Estimates for ideal, clean interfaces

formula	method	remark	work of separation [J/m²]
InGaN2(110) (Pmc21) [wurtzite (10-10)] on top of ThO2(111) (Fm-3m)	ML-estimated r²SCAN+rVV10	-	1.05
R-3m Bi(01-12) on Fm-3m Ac(111)	ML-estimated r²SCAN+rVV10	-	1.83
Lu(0001) (P63/mmc) on top of Nb6C5(11-1) (C2/m)	ML-estimated r²SCAN+rVV10	-	3.96
ThN(100) (Fm-3m) on top of TaAs2(20-1) (C2/m)	ML-estimated r²SCAN+rVV10	-	2.37
BaAg2(011) (Imma) on top of CaGa2As2(11-20) (R-3m)	ML-estimated r²SCAN+rVV10	this method failed a lab check: work of separation	1.22
KInTe2(110) (I4/mcm) on top of CsS(011) (Immm)	ML-estimated r²SCAN+rVV10	-	0.25
LaZn(110) (Pm-3m) on top of CaTiO3(001) (Pnma)	ML-estimated r²SCAN+rVV10	this method failed a lab check: work of separation	1.93
HoS(100) (Fm-3m) on top of Ru(0001) (P63/mmc)	ML-estimated r²SCAN+rVV10	-	2.51
Bi2In4S9(100) (P21/m) on top of SiGe(110) (F-43m)	ML-estimated r²SCAN+rVV10	-	0.97
P-6m2 LiPd(10-11) on Imma BaAg2(011)	ML-estimated r²SCAN+rVV10	-	1.49
YRh2(111) (Fd-3m) on top of Pr2O2Se(0001) (P-3m1)	ML-estimated r²SCAN+rVV10	this method failed a lab check: work of separation	1.74
Hf2Si(001) (I4/mcm) on top of Nb2AlC(0001) (P63/mmc)	ML-estimated r²SCAN+rVV10	-	4.34
P-3m1 TiTe2(0001) on P4/mmm CoPt(001)	ML-estimated r²SCAN+rVV10	-	1.48
LaCu2(0001) (P6/mmm) on top of Fe4N(110) (Pm-3m)	ML-estimated r²SCAN+rVV10	-	3.2
FeP2(001) (Pnnm) on top of SrCu2O2(100) (I41/amd)	ML-estimated r²SCAN+rVV10	-	1.53
Pd(001) on CaWO4(001) (scheelite structure)	ML-estimated r²SCAN+rVV10	this method failed a lab check: a work of adhesion's change between two substrates	0.75